These calculated values have been blurred a little, so none is exact

- bixbyite Sc2O3, Mg_Sc substitution beside an Al_Sc substitution: approximate HSE06 0/-1 level relative to the VBM 1.39 eV
- monoclinic HfO2, first-neighbour pair formed by a vacancy left by a missing O atom and a vacant O site: approximate HSE06 E(+3/+2) − E_VBM 3.55 eV
- β-Si3N4 (space group P63/m), Ge substituting for Si next to Al on the Si sublattice: approximate HSE06 (remark: Al_Si–Ge_Si(-3) has rearranged away from the named sites; some electrons of Al_Si–Ge_Si(-3) may be the host's own) transition level for -1/-3 relative to the VBM 4.79 eV
- c-Si, vacancy on the Si site beside Zn replacing a Si atom: approximate HSE06 transition level above valence band (-1/-2) 1.22 eV
- crystalline InGaZnO4, with Ga and Zn ordered in rows, Zn on Ga's site next to a vacancy of In: approximate HSE06 (remark: Zn_Ga–v_In(+1) can rearrange into a lower defect; the host may rearrange around Zn_Ga–v_In(+1); a lower state of Zn_Ga–v_In(+1) may be missing; Zn_Ga–v_In(0) can rearrange into a lower defect; the host may rearrange around Zn_Ga–v_In(0); Zn_Ga–v_In can rearrange into a lower defect) transition level above valence band (+1/0) 0.05 eV
- corundum (Al2O3), Hf replacing an Al atom next to a vacant Al site: approximate HSE06 +1/0 charge-state transition energy above the VBM 0.75 eV
- Hf0.5Zr0.5O2 in hafnia's polar orthorhombic form, with Hf and Zr in alternate (001) planes, W_Hf substitutional defect as a nearest neighbour of the Y-on-Zr substitution: approximate HSE06 (remark: some electrons of W_Hf–Y_Zr(-5) may be the host's own; some electrons of W_Hf–Y_Zr(-7) may be the host's own; W_Hf–Y_Zr(-7) may not be converged) -5/-7 level relative to the VBM 5.94 eV
- diamond, As_C-Si_C complex: approximate HSE06 transition level above valence band (+1/-1) 3.88 eV
- wurtzite GaN, Li_Ga-O_N pair: approximate HSE06 +1/0 charge-state transition energy above the VBM 0.11 eV
- monoclinic ZrO2, Al_Zr substitutional defect and a vacancy left by a missing O atom on neighbouring sites: approximate HSE06 transition level for +2/+1 relative to the VBM 1.07 eV
- bixbyite In2O3, complex of a vacancy on the In site and interstitial H: approximate HSE06 (remark: the host may rearrange around v_In–H_i(+1)) transition level above valence band (+1/-2) 1.93 eV
- ZrSiO4 (space group I41/amd), La on Zr's site next to interstitial H: approximate HSE06 ε(+2/0) − E_V 0.18 eV
- wurtzite AlN, H_i defect as a nearest neighbour of the N monovacancy: approximate HSE06 (remark: the atom fills the vacancy) (+2/0) level measured from the valence band maximum 2.9 eV
- CaF2 (space group Fm-3m), La on Ca's site next to a vacancy of F: approximate HSE06 transition level for +1/0 relative to the VBM 8.15 eV
- hexagonal La2O3, vacant O site next to a V_O vacancy: approximate HSE06 +3/+2 level, VBM-referenced 3.42 eV
- 4H-SiC (space group P63mc), Si at a C site next to a V_C vacancy: approximate HSE06 (remark: Si_C–v_C can rearrange into a lower defect) 0/-1 charge-state transition energy above the VBM 2.56 eV